Surrogate-model predictions

According to ML-estimated r2SCAN+rVV10, tetragonal ZnF2(101)/orthorhombic BeSiN2(100) has a work of separation of 2.76 J/m2. At the ML-estimated r2SCAN+rVV10 level, monoclinic CoGe(110)/cubic CoAl(110) shows a work of separation of 3.75 J/m2. At the ML-estimated r2SCAN+rVV10 level, an Ir(001) coating on Mg-ended cubic perovskite-structured KMgF3(001) (remark: this method failed a lab check: a work of adhesion's change between two substrates) shows a work of separation of 0.62 J/m2. At the ML-estimated r2SCAN+rVV10 level, monoclinic Sc2Si2O7(010)/cubic Na2O(111) shows a work of separation of 1.53 J/m2. According to ML-estimated r2SCAN+rVV10, hexagonal La(0001)/rhombohedral RbHoSe2(10-11) (remark: this method failed a lab check: work of separation) has a work of separation of 1.08 J/m2. According to ML-estimated r2SCAN+rVV10, tetragonal TaRu(110)/cubic NaBr(110) (remark: this method failed a lab check: work of separation) has a work of separation of 0.75 J/m2. At the ML-estimated r2SCAN+rVV10 level, orthorhombic OsP2(010)/cubic RbI(110) shows a work of separation of 0.47 J/m2. At the ML-estimated r2SCAN+rVV10 level, monoclinic TaSb2(20-1)/cubic Rh(100) shows a work of separation of 3.3 J/m2. At the ML-estimated r2SCAN+rVV10 level, orthorhombic YGe(111)/rhombohedral GaGeTe(0001) (remark: this method failed a lab check: work of separation) shows a work of separation of 0.54 J/m2. According to ML-estimated r2SCAN+rVV10, SnSe(010) [Cmcm]/orthorhombic InI(010) has a work of separation of 0.4 J/m2. According to ML-estimated r2SCAN+rVV10, hexagonal TaB2(10-11)/cubic LaRu2(110) has a work of separation of 3.84 J/m2. At the ML-estimated r2SCAN+rVV10 level, orthorhombic Ni3B(001)/cubic YbIn(100) shows a work of separation of 3.19 J/m2. At the ML-estimated r2SCAN+rVV10 level, cubic Cu(100)/cubic Mo3Si(100) shows a work of separation of 3.88 J/m2. According to ML-estimated r2SCAN+rVV10, Pm-3m ThRh3(110) on I41md NbAs(001) has a work of separation of 4.95 J/m2. According to ML-estimated r2SCAN+rVV10, cubic YRh2(111)/trigonal ThCu2P2(0001) (remark: this method failed a lab check: work of separation) has a work of separation of 2.35 J/m2. According to ML-estimated r2SCAN+rVV10, P4/mbm Ta3B2(100) on I4/mcm Zr2Ni(101) has a work of separation of 4.55 J/m2. According to ML-estimated r2SCAN+rVV10, Pm-3m ZrRh3(111) on F-43m HoAuSn(110) (remark: this method failed a lab check: work of separation) has a work of separation of 3.24 J/m2. At the ML-estimated r2SCAN+rVV10 level, I4/mmm La2BiO2(101) on I4/m Hf5Te4(110) shows a work of separation of 1.14 J/m2. At the ML-estimated r2SCAN+rVV10 level, tetragonal AgInS2(101)/tetragonal CdSiAs2(101) shows a work of separation of 0.57 J/m2. According to ML-estimated r2SCAN+rVV10, Fm-3m TaN(100) on P6/mmm NbAu2(10-10) has a work of separation of 3.22 J/m2. At the ML-estimated r2SCAN+rVV10 level, cubic ScB12(110)/orthorhombic CdP2(110) (remark: this method failed a lab check: work of separation) shows a work of separation of 1.96 J/m2. According to ML-estimated r2SCAN+rVV10, Fd-3m LaRh2(111) on Fm-3m SnTe(111) (remark: this method failed a lab check: work of separation) has a work of separation of 2.89 J/m2. At the ML-estimated r2SCAN+rVV10 level, orthorhombic Ag3Sn(001)/tetragonal YPO4(110) (remark: this method failed a lab check: work of separation) shows a work of separation of 0.47 J/m2. At the ML-estimated r2SCAN+rVV10 level, cubic Al(110)/tetragonal IrO2(110) shows a work of separation of 3.64 J/m2.